Estimated by a model fitted to DFT

NaCl-type PaN(111) with an orthorhombic SrSn(001) overlayer | ML-r²SCAN+rVV10 | work of separation per unit area 1.86 J m-2
Fe(110) on B-ended Ta2B(001) (CuAl2 structure) | ML-r²SCAN+rVV10 (remark: this method has passed no lab check, and failed one on pairs that react) | interface separation energy 4.94 J m-2
P-3m1 Sc2C(0001) on I4/mmm In(110) | ML-r²SCAN+rVV10 | work of separation per unit area 2.33 J m-2
orthorhombic ZrSi(010) with a tetragonal NbAs(001) overlayer | ML-r²SCAN+rVV10 | work of separation per unit area 4.15 J m-2
D03-ordered Fe3Al(111) with an orthorhombic Pd2B(110) overlayer | ML-r²SCAN+rVV10 | work of separation per unit area 3.5 J m-2
Cmcm CrB(111) on P-3m1 SrZn2P2(10-11) | ML-r²SCAN+rVV10 (remark: this method failed a lab check: work of separation) | work of separation per unit area 1.7 J m-2
trigonal Zr5Te6(10-10) with a face-centered cubic Th(111) overlayer | ML-r²SCAN+rVV10 | work of separation per unit area 1.67 J m-2
CuZn(110) on MoO3(100) (molybdite structure) | ML-r²SCAN+rVV10 (remark: this method failed a lab check: a work of adhesion's change between two substrates) | interface separation energy 0.83 J m-2
P42/mnm MgF2(101) on Pnma SnSe(100) | ML-r²SCAN+rVV10 | work of separation per unit area 0.28 J m-2
cubic YNiBi(100) with a fcc Cu(111) overlayer | ML-r²SCAN+rVV10 (remark: this method failed a lab check: work of separation) | work of separation per unit area 2.13 J m-2
CoAl(110) bonded to rhombohedral perovskite-structured LaAlO3(10−14) | ML-r²SCAN+rVV10 (remark: this method failed a lab check: a work of adhesion's change between two substrates) | interface separation energy 1.36 J m-2
P6/mmm VB2(10-11) on Pm-3m TiIr3(110) | ML-r²SCAN+rVV10 | work of separation per unit area 4.51 J m-2
orthorhombic La2TiO5(100) with a cubic ScAuSn(110) overlayer | ML-r²SCAN+rVV10 | work of separation per unit area 1.77 J m-2
Fm-3m ScAs(100) on Pmc21 AlInN2(110) [wurtzite (10-10)] | ML-r²SCAN+rVV10 (remark: this method failed a lab check: work of separation) | work of separation per unit area 1.49 J m-2
hexagonal Hf(0001) with a hexagonal YCu5(11-21) overlayer | ML-r²SCAN+rVV10 | work of separation per unit area 3.57 J m-2
cubic ScPtSb(110) with a hexagonal CrSi2(10-10) overlayer | ML-r²SCAN+rVV10 | work of separation per unit area 2.98 J m-2
trigonal Tm2O2S(0001) with a hexagonal Mg(10-11) overlayer | ML-r²SCAN+rVV10 (remark: this method failed a lab check: work of separation) | work of separation per unit area 1.44 J m-2
orthorhombic RuSb2(110) with a hexagonal PdTe(10-11) overlayer | ML-r²SCAN+rVV10 (remark: this method failed a lab check: work of separation) | work of separation per unit area 1.15 J m-2
cubic FeCo(110) with a monoclinic Ni3Sn4(100) overlayer | ML-r²SCAN+rVV10 | work of separation per unit area 3.24 J m-2
tetragonal MgF2(101) with a rhombohedral Y2C(0001) overlayer | ML-r²SCAN+rVV10 (remark: this method failed a lab check: work of separation) | work of separation per unit area 1.01 J m-2
cubic InP(110) with an orthorhombic LaYO3(001) overlayer | ML-r²SCAN+rVV10 | work of separation per unit area 1.22 J m-2
R-3c InBO3(10-11) on R-3c RhF3(01-12) | ML-r²SCAN+rVV10 | work of separation per unit area 1.15 J m-2
Cccm SrGa2Te4(110) on Pnma Ca3SiO(110) | ML-r²SCAN+rVV10 | work of separation per unit area 1.54 J m-2
quartz-type AlAsO4(01-12) with a face-centered cubic Pt(110) overlayer | ML-r²SCAN+rVV10 (remark: this method failed a lab check: work of separation) | work of separation per unit area 1.56 J m-2
CsCl-type TiRe(111) with a CsCl-type VTc(110) overlayer | ML-r²SCAN+rVV10 | work of separation per unit area 5.19 J m-2
cubic YSe(100) with a hexagonal NbSi2(0001) overlayer | ML-r²SCAN+rVV10 | work of separation per unit area 1.99 J m-2
hexagonal AlN(11-20) with a monoclinic MoO2(100) overlayer | ML-r²SCAN+rVV10 (remark: this method failed a lab check: work of separation) | work of separation per unit area 3.24 J m-2
Pm-3m NdCd(110) on Pm-3m CsAu(110) | ML-r²SCAN+rVV10 (remark: this method failed a lab check: work of separation) | work of separation per unit area 0.95 J m-2
rhombohedral Ba3As2O8(0001) with a cubic CoSi2(111) overlayer | ML-r²SCAN+rVV10 (remark: this method failed a lab check: work of separation) | work of separation per unit area 0.51 J m-2
hexagonal MnAs(10-10) with a CsCl-type HoMg(100) overlayer | ML-r²SCAN+rVV10 | work of separation per unit area 2.67 J m-2
tetragonal Nb5Te4(110) with a hexagonal Mo2GaC(10-12) overlayer | ML-r²SCAN+rVV10 | work of separation per unit area 1.44 J m-2
hexagonal MnTe(0001) with a hexagonal PtSn(10-10) overlayer | ML-r²SCAN+rVV10 (remark: this method failed a lab check: work of separation) | work of separation per unit area 0.92 J m-2